Learned estimates of DFT results for possibly hypothetical materials (not calculations)

Task: estimate the ML-r²SCAN result for La31Zr2VGa2Au4 [P3m1, trigonal].
Answer: estimated band gap 0.00 eV

Q: What does ML-r2SCAN+rVV10 give for C5HBrClN3Se [P2_1/c, monoclinic]?
A: The estimated band gap is 2.04 eV.

Q: What does ML-r2SCAN+rVV10 give for Mg4ZnTe5 [I-4]?
A: The estimated band gap is 2.78 eV.

Task: estimate the ML-r²SCAN result for PbSeO4 [P21/c].
Answer: estimated band gap 4.04 eV